Estimates, from a fitted model

Columns: ML-estimated band gap [eV]; ML-estimated highest phonon frequency [cm⁻¹]; ML-estimated Youngs modulus [gigapascals]; ML-estimated formation enthalpy [eV/at.]; ML-estimated melting point [kelvins]
K1.92Rb0.08MnO3 | 1.57 707 62 -1.9 1200
Y2.34Gd0.66Si5N9O | 4.13 1082 240 -1.8 2100
Cs2VAg0.98Tl0.02S4 | 1.76 490 20.2 -1.1 1000
NaH2I3O9 | 4.18 1452 41.0 -0.70 600
Li3BAs2 | 1.93 934 44.1 -0.46 1000
Ba(BiS)2 | 0.59 257 46.4 -1.0 1200
CoTaCa3Sr2N6 | 1.36 803 125 -1.1 1700
AgTl3Nb2As12 | 0.68 304 74 -0.17 990
ScInSe3 | 1.49 272 46.8 -1.3 1300
Cs3O2Zn | 2.20 469 22.7 -1.3 820
Be0.07Zn0.93O | 3.44 660 126 -1.9 2000
Na3SrVC0.25Zr0.75O7 | 3.55 1019 84 -2.7 1400
InCuGeS3.8O0.2 | 2.18 479 58 -0.60 1100
Bi2GdS4Br | 1.40 288 57 -1.1 1200
BiNi3Nd2SeO5 | 1.14 610 121 -2.0 1700
Rb1.6Cs0.4SnCl6 | 4.45 321 14.5 -1.8 780
Cs0.5Na0.5CeSe2 | 2.32 203 44.1 -2.0 1600
B0.95Al0.05As | 1.82 734 257 -0.15 1900
C0.4Ge0.6 | 1.83 733 285 0.19 1600
CeCd3Co3P6 | 0.38 410 148 -0.57 1300
V0.8As1.2Cu3O8 | 2.31 960 93 -1.4 1200
CsBaAsS3.9O0.1 | 2.87 510 23.0 -1.2 990
Rb2SnBr5.52I0.48 | 2.32 217 16.0 -1.4 770
Mg0.1Cd0.9BiClO2 | 3.13 573 54 -1.4 1100
Y0.2Bi1.8O3 | 3.03 647 83 -1.5 1200
Ba0.33Sr1.67ZnWO6 | 3.64 847 147 -2.7 1900
B0.36Bi8.64S6O7.5 | 1.64 713 61 -0.9 1100
Na2CsAs (Fm-3m) | 0.77 147 22.1 -0.50 870
Sr1.9Eu0.1CdSb2 (Ibam) | 0.82 169 51 -0.9 1300
Ta4Y2Ba2O15 | 3.96 899 180 -3.4 2100
SrTl3Cr3S7 | 0.94 334 78 -1.0 1300
NNaTe2 | 1.02 644 37.6 -0.05 690